ML estimates for materials that may not exist (not simulated directly)

## ScNi2(111) on a neodymium disulfide (100) substrate
ML-r2SCAN+rVV10 with HSE06 band edges results
remark: this method failed a lab check; 4f levels left out
Schottky barrier height for electrons: -0.42 eV

## MgPd(100) on an Al5C3N(0001) substrate
ML-r2SCAN+rVV10 with HSE06 band edges results
remark: this method failed a lab check
Schottky barrier height for electrons: 0.80 eV

## titanium disilicide (010) (Fddd) on a Ba2ZnO3(010) substrate, fit 2
ML-r2SCAN+rVV10 with HSE06 band edges results
remark: this method failed a lab check
Schottky barrier height for electrons: 2.55 eV

## I4/mmm In(110) on R-3m KErS2(0001), fit 4
ML-r2SCAN+rVV10 with HSE06 band edges results
remark: this method failed a lab check; 4f levels left out
Schottky barrier height for electrons: 2.71 eV

## vanadium dihydride (110) on a magnesium oxide (100) substrate
ML-r2SCAN+rVV10 with HSE06 band edges results
remark: this method failed a lab check
Schottky barrier height for electrons: 2.83 eV

## YIr2(100) on a VFeSb(100) substrate
ML-r2SCAN+rVV10 with HSE06 band edges results
remark: this method failed a lab check
Schottky barrier height for electrons: 0.68 eV

## antimony(0001) on a BST50(110) [perovskite (100)] substrate, fit 2
ML-r2SCAN+rVV10 with HSE06 band edges results
remark: this method failed a lab check
Schottky barrier height for electrons: 0.69 eV

## Fd-3m YNi2(110) on Fm-3m NaCl(110), fit 2
ML-r2SCAN+rVV10 with HSE06 band edges results
remark: this method failed a lab check
Schottky barrier height for electrons: 1.42 eV

## bcc tungsten(110) on a monoclinic gallium oxide (100) substrate
ML-r2SCAN+rVV10 with HSE06 band edges results
remark: this method failed a lab check
Schottky barrier height for electrons: 0.13 eV

## AlTi4N3(0001) on a BST50(100) [perovskite (110)] substrate, fit 2
ML-r2SCAN+rVV10 with HSE06 band edges results
remark: this method failed a lab check
Schottky barrier height for electrons: 0.05 eV

## Pnma Co2Si(001) on Fm-3m SnO2(111)
ML-r2SCAN+rVV10 with HSE06 band edges results
remark: this method failed a lab check
Schottky barrier height for electrons: -0.24 eV

## copper dialuminide (110) on a bismuth oxyselenide (112) substrate
ML-r2SCAN+rVV10 with HSE06 band edges results
remark: this method failed a lab check
Schottky barrier height for electrons: -0.66 eV

## niobium tetratelluride (100) on a magnesium oxide (100) substrate, fit 2
ML-r2SCAN+rVV10 with HSE06 band edges results
remark: this method failed a lab check
Schottky barrier height for electrons: 5.02 eV

## gold(110) on a palladium diselenide (001) substrate
ML-r2SCAN+rVV10 with HSE06 band edges results
remark: this method failed a lab check
Schottky barrier height for electrons: 0.25 eV

## P63/mmc Re(0001) on P4/nmm BiOCl(001)
ML-r2SCAN+rVV10 with HSE06 band edges results
remark: this method failed a lab check
Schottky barrier height for electrons: -0.36 eV

## neodymium monoselenide (100) on an aluminum phosphide (110) substrate
ML-r2SCAN+rVV10 with HSE06 band edges results
remark: this method failed a lab check; 4f levels left out
Schottky barrier height for electrons: 0.66 eV